* Mn2ScSbO6 (C2/c, monoclinic): ML-r2SCAN+U (remark: without LO-TO splitting) highest phonon wavenumber at q = 0 (without LO–TO splitting) 710 cm⁻¹
* CsCuSiS3 (P21, monoclinic): ML-r2SCAN+rVV10 (remark: without LO-TO splitting) highest phonon wavenumber at q = 0 (without LO–TO splitting) 595 cm⁻¹
* SrAg2SiSe2Po2 (C2): ML-DFT-r2SCAN (remark: without LO-TO splitting) highest phonon wavenumber at q = 0 (without LO–TO splitting) 407 cm⁻¹
* Mn2SnO4 (Imma, orthorhombic): ML-r2SCAN+U (remark: without LO-TO splitting) highest phonon wavenumber at q = 0 (without LO–TO splitting) 622 cm⁻¹
* Zr4Ta6SnO25 (P-3, trigonal): ML-PBE0 (remark: without LO-TO splitting) highest phonon wavenumber at q = 0 (without LO–TO splitting) 906 cm⁻¹
* Co21Ge2B6 (Fm-3m): ML-DFT-r2SCAN (remark: without LO-TO splitting) highest phonon wavenumber at q = 0 (without LO–TO splitting) 575 cm⁻¹
* InHfPSe6 (P1, triclinic): ML-r2SCAN+rVV10 (remark: without LO-TO splitting) highest phonon wavenumber at q = 0 (without LO–TO splitting) 428 cm⁻¹
* YBO3 (P21/m, monoclinic): ML-DFT-r2SCAN (remark: without LO-TO splitting) highest phonon wavenumber at q = 0 (without LO–TO splitting) 1328 cm⁻¹
* CaGe2(AsO3)2 (R-3, rhombohedral): ML-DFT-HSE06 (remark: without LO-TO splitting) highest phonon wavenumber at q = 0 (without LO–TO splitting) 858 cm⁻¹
* KLaSnS4 (I-4): ML-r2SCAN+rVV10 (remark: without LO-TO splitting) highest phonon wavenumber at q = 0 (without LO–TO splitting) 355 cm⁻¹
* LuAgSn (P63mc): ML-DFT-r2SCAN (remark: without LO-TO splitting) highest phonon wavenumber at q = 0 (without LO–TO splitting) 168 cm⁻¹
* Ra2La2HfTi2Cu2O13 (P4/mmm): ML-DFT-r2SCAN (remark: without LO-TO splitting) highest phonon wavenumber at q = 0 (without LO–TO splitting) 768 cm⁻¹
* Mg(HSeO3)2 (P-1, triclinic): ML-r2SCAN+rVV10 (remark: without LO-TO splitting) highest phonon wavenumber at q = 0 (without LO–TO splitting) 3294 cm⁻¹
* NiB2 (P6/mmm): ML-DFT-r2SCAN (remark: without LO-TO splitting) highest phonon wavenumber at q = 0 (without LO–TO splitting) 905 cm⁻¹
* La4PtAg3 (Pmm2, orthorhombic): ML-DFT-r2SCAN (remark: without LO-TO splitting) highest phonon wavenumber at q = 0 (without LO–TO splitting) 134 cm⁻¹
* ZrSiTe4 (Cmc21, orthorhombic): ML-r2SCAN+rVV10 (remark: without LO-TO splitting) highest phonon wavenumber at q = 0 (without LO–TO splitting) 335 cm⁻¹
* SrAl2S4 (Fddd): ML-r2SCANh (remark: without LO-TO splitting) highest phonon wavenumber at q = 0 (without LO–TO splitting) 527 cm⁻¹
* Ca3Ti2O7 (I4/mmm, tetragonal): ML-DFT-r2SCAN (remark: without LO-TO splitting) highest phonon wavenumber at q = 0 (without LO–TO splitting) 747 cm⁻¹
* Sr8Ca4AsP7 (Cm, monoclinic): ML-r2SCAN+rVV10 (remark: without LO-TO splitting) highest phonon wavenumber at q = 0 (without LO–TO splitting) 296 cm⁻¹
* BiPO3 (Pc): ML-r2SCAN+D4 (remark: without LO-TO splitting) highest phonon wavenumber at q = 0 (without LO–TO splitting) 1038 cm⁻¹
* Sc2Ge2O7 (P41212, tetragonal): ML-DFT-r2SCAN (remark: without LO-TO splitting) highest phonon wavenumber at q = 0 (without LO–TO splitting) 904 cm⁻¹
* ZnAl2Ti3O10 (Amm2, orthorhombic): ML-DFT-HSE06 (remark: without LO-TO splitting) highest phonon wavenumber at q = 0 (without LO–TO splitting) 873 cm⁻¹
* Cr2InTe4 (C2/m): ML-r2SCAN+rVV10 (remark: without LO-TO splitting) highest phonon wavenumber at q = 0 (without LO–TO splitting) 224 cm⁻¹
* Y3Zr2Ag6F13 (C2): ML-DFT-r2SCAN (remark: without LO-TO splitting) highest phonon wavenumber at q = 0 (without LO–TO splitting) 494 cm⁻¹